Rough figures, taken from calculations and perturbed at random.

What does approximate r²SCAN+rVV10 with HSE06 band edges give for the valence offset (film less substrate) of P-3m1 BaMg2P2(0001) on P-3m1 BaMg2Bi2(0001)? -0.90 eV.
The predicted valence offset (film less substrate) for the orthorhombic YF3(010)/cubic InAs(110) heterojunction, using approximate r²SCAN+rVV10 with HSE06 band edges, is about -5.24 eV.
Estimated valence offset (film less substrate) for P63/mmc MnTe(0001) on Fm-3m Mg2Sn(111) (approximate r²SCAN+rVV10 with HSE06 band edges): about -1.43 eV.
For the valence offset (film less substrate) for the InSe(0001) (P63/mmc)/rhombohedral Sb2TeSe2(0001) heterojunction, the approximate r²SCAN+rVV10 with HSE06 band edges value is about -0.66 eV.
Estimated valence offset (film less substrate) for the cubic InP(110)/cubic InSb(110) heterojunction (approximate r²SCAN+rVV10 with HSE06 band edges): about -1.12 eV.
